Surrogate-model predictions

surrogate HSE06 gives Zr_i(+2) in ZnTe (F-43m) (zinc-blende) an energy barrier for diffusion (excluding formation) of 1.5 eV.
ML-HSE06 gives interstitial Co atoms [+3] in zinc-blende CdTe a migration energy of 0.78 eV.
surrogate r2SCAN predicts that substitutional Te on the O sublattice diffusing with a O vacancy carrying total charge +1 in polar orthorhombic HfO2 has a migration barrier of 2.74 eV.
surrogate r2SCAN gives Si-site Ti with an adjacent Si vacancy in orthorhombic NiSi a hopping barrier for long-range diffusion of 1.62 eV.
surrogate HSE06 gives the interstitial Cu atom in charge state 0 in HfSiO4 (I41/amd) (zircon-type) a kinetic barrier to long-range diffusion of 0.19 eV.
surrogate DFT-r2SCAN gives interstitial vanadium diffusion in aluminium arsenide (q=0) a migration barrier of 1.51 eV.
ML-r2SCAN gives mobile interstitial S, q = -2 in GeO2 (P3121) (α-quartz) an energy barrier for diffusion (excluding formation) of 0.47 eV.
surrogate HSE06 predicts that Mo_Zn with a neighbouring V_Zn in the 0 charge state in zinc-blende ZnSe has a kinetic barrier to long-range diffusion of 1.83 eV.
ML-predicted r2SCAN gives mobile interstitial Hf, q = +2 in SiC (P63mc) (4H) a migration barrier of 2.34 eV.
surrogate r2SCAN gives substitutional Zn on the Ti sublattice diffusing with a Ti vacancy in the -6 charge state in TiO2 (anatase) a hopping barrier for long-range diffusion of 2.06 eV.
ML-predicted HSE06 gives interstitial tin diffusion in Y3Al5O12 (Ia-3d) (garnet, charge 0) a migration barrier of 0.6 eV.
estimated r2SCAN predicts that Zr_N with a neighbouring V_N in TaN (WC-type) has a migration barrier of 4.9 eV.
ML-predicted r2SCAN gives Te(O) diffusing via V(O) in the 0 charge state in Al2O3 (corundum) a rate-limiting migration barrier of 5.14 eV.
estimated r2SCAN predicts that C hopping via vacancies in BeO (P63mc) (wurtzite, on O's site, paired with a vacancy of O, charge +2) has an activation energy for migration of 2.68 eV.
ML-predicted HSE06 predicts that Ta in interstitial configuration, q = +2 in germanium has a migration enthalpy of 1.9 eV.
ML-HSE06 predicts that the +4 state of Ru on interstitial sites in tetragonal ZrO2 has a migration enthalpy of 2.8 eV.
ML-HSE06 gives substitutional Fe on the Mg sublattice diffusing with a Mg vacancy with charge -1 in MgO (rock-salt) a migration barrier of 2.34 eV.
ML-estimated r2SCAN gives mobile interstitial Y carrying total charge +3 in Ga2O3 (C2/m) (β-phase) an energy barrier for diffusion (excluding formation) of 1.13 eV.
estimated r2SCAN gives substitutional As on the C sublattice diffusing with a C vacancy [+1] in C (Fd-3m) (diamond-cubic) an energy barrier for diffusion (excluding formation) of 8.66 eV.
ML-HSE06 gives Fe on interstitial sites with charge +1 in SnO (P4/nmm) (tetragonal) a migration energy of 0.53 eV.
surrogate HSE06 predicts that diffusing I interstitials in the -1 charge state in SnO2 (rutile) has a kinetic barrier to long-range diffusion of 0.56 eV.
ML-HSE06 predicts that mobile interstitial Hf in the +4 charge state in ZrSiO4 (zircon-type) has a diffusion barrier of 1.11 eV.
ML-estimated r2SCAN predicts that Pd_Ag bound to a nearest-neighbour Ag vacancy in Ag (fcc) has a long-range migration barrier of 0.72 eV.
estimated HSE06 gives Cl_N bound to a nearest-neighbour N vacancy with charge +3 in cubic BN a long-range migration barrier of 6.03 eV.